Machine-learning estimates, not calculations

| formula | functional | remark | work of separation [J/m²] |
|---|---|---|---|
| Ag2F(10-10)/PtGe2(110) interface | ML-estimated r2SCAN+rVV10 | - | 1.63 |
| LaRh(111)/PaAs(100) interface | ML-estimated r2SCAN+rVV10 | - | 2.23 |
| V(111)/CaCrO4(101) interface | ML-estimated r2SCAN+rVV10 | this method failed a lab check: work of separation | 3.58 |
| B13C2(01-12)/InGaP2(100) [zincblende (110)] interface | ML-estimated r2SCAN+rVV10 | this method failed a lab check: work of separation | 2.16 |
| P63/mmc Tb(10-11) on C2/m Ga2O3(100) | ML-estimated r2SCAN+rVV10 | this method failed a lab check: work of separation | 2.32 |
| K(110)–Ti-terminated 312 MAX-type Ti3SiC2(0001) interface | ML-estimated r2SCAN+rVV10 | this method has passed no lab check, and failed one on pairs that react | 0.83 |
| IrGe4(0001)/NiSi(011) interface | ML-estimated r2SCAN+rVV10 | - | 2.94 |
| Fd-3m Si(100) on Pna21 CdP2(110) | ML-estimated r2SCAN+rVV10 | - | 1.48 |
| Pnma Cr3C2(100) on P63/mmc Nb2GaC(0001) | ML-estimated r2SCAN+rVV10 | - | 5.14 |
| HoRh(111)/Co2B(101) interface | ML-estimated r2SCAN+rVV10 | - | 3.76 |
| InGaP2(100) [zincblende (110)]/NaLuS2(10-14) interface | ML-estimated r2SCAN+rVV10 | - | 0.64 |
| cubic HfO2(110)/tetragonal ZrO2(100) interface | ML-estimated r2SCAN+rVV10 | - | 3.53 |
| Sn(110)/RuB2(110) interface | ML-estimated r2SCAN+rVV10 | - | 1.9 |
| VB2(10-11)/Tm(10-10) interface | ML-estimated r2SCAN+rVV10 | - | 3.52 |
| Fm-3m Ag(110) on Pbam PbZrO3(001) | ML-estimated r2SCAN+rVV10 | this method failed a lab check: work of separation | 0.95 |
| TiGa3(112)/PbBrF(001) interface | ML-estimated r2SCAN+rVV10 | this method failed a lab check: work of separation | 0.34 |